TiO₂(101) (I4₁/amd)/cubic ErNiSb(110); ML-r2SCAN+rVV10 with HSE06 band edges (remark: 4f levels left out); valence band offset E_v(TiO₂) − E_v(ErNiSb): -3.4 eV
Pnma Mg2SiO4(101) on Pmc21 ScAlN2(100) [wurtzite (11-20)]; ML-r2SCAN+rVV10 with HSE06 band edges; valence band offset E_v(Mg₂SiO₄) − E_v(ScAlN₂): -2.5 eV
rhombohedral KLaS₂(0001)/rhombohedral TeO₃(0001), lattice match 2; ML-r2SCAN+rVV10 with HSE06 band edges; valence band offset E_v(KLaS₂) − E_v(TeO₃): 2.0 eV
P212121 KAs(001) on P21/c La2Si2O7(011); ML-r2SCAN+rVV10 with HSE06 band edges; valence band offset E_v(KAs) − E_v(La₂Si₂O₇): 3.6 eV
cubic BaSnO₃(100)/tetragonal AgInTe₂(001); ML-r2SCAN+rVV10 with HSE06 band edges; valence band offset E_v(BaSnO₃) − E_v(AgInTe₂): -2.2 eV
F-43m ZnS(110) on Pmc21 AlGaN2(010) [wurtzite (10-10)]; ML-r2SCAN+rVV10 with HSE06 band edges; valence band offset E_v(ZnS) − E_v(AlGaN₂): 0.7 eV
cubic Li₂O(111)/rhombohedral Sb₂TeSe₂(0001); ML-r2SCAN+rVV10 with HSE06 band edges; valence band offset E_v(Li₂O) − E_v(Sb₂TeSe₂): -0.5 eV
monoclinic YTaO₄(010)/monoclinic ZrO₂(11-1); ML-r2SCAN+rVV10 with HSE06 band edges; valence band offset E_v(YTaO₄) − E_v(ZrO₂): -0.8 eV
R-3m NaRhO2(0001) on Fm-3m SmN(100); ML-r2SCAN+rVV10 with HSE06 band edges (remark: 4f levels left out); valence band offset E_v(NaRhO₂) − E_v(SmN): -0.6 eV
P-3m1 HfSe2(0001) on P-4m2 HgCdTe2(100) [zincblende (110)]; ML-r2SCAN+rVV10 with HSE06 band edges; valence band offset E_v(HfSe₂) − E_v(HgCdTe₂): -0.6 eV
cubic Ge(111)/tetragonal Pb₂ZrTiO₆(110) [perovskite (100)]; ML-r2SCAN+rVV10 with HSE06 band edges; valence band offset E_v(Ge) − E_v(Pb₂ZrTiO₆): 2.6 eV
trigonal ZrSe₂(0001)/orthorhombic Bi₂TeO₅(100); ML-r2SCAN+rVV10 with HSE06 band edges; valence band offset E_v(ZrSe₂) − E_v(Bi₂TeO₅): 0.3 eV
monoclinic HfZrO₄(001) [ferroelectric hafnia (100)]/trigonal SnS₂(0001); ML-r2SCAN+rVV10 with HSE06 band edges; valence band offset E_v(HfZrO₄) − E_v(SnS₂): -1.2 eV
cubic C(111)/rhombohedral BaB₂O₄(11-20); ML-r2SCAN+rVV10 with HSE06 band edges; valence band offset E_v(C) − E_v(BaB₂O₄): 1.5 eV
rhombohedral CsICl₂(10-11)/orthorhombic As₂SO₆(001); ML-r2SCAN+rVV10 with HSE06 band edges; valence band offset E_v(CsICl₂) − E_v(As₂SO₆): 1.2 eV
orthorhombic CaSnO₃(010)/cubic La₂Hf₂O₇(110); ML-r2SCAN+rVV10 with HSE06 band edges; valence band offset E_v(CaSnO₃) − E_v(La₂Hf₂O₇): -0.2 eV